# Machine-learning estimates for possibly hypothetical materials (not simulated directly)

* CsPdCeSe3 (space group Cmcm): ML-r²SCAN+rVV10 predicted E_gap 0.00 eV
* orthorhombic silver fluoroborate(1 0 2) surface (space group Pnma, no. 62): ML-r2SCAN specific surface energy 0.26 J m-2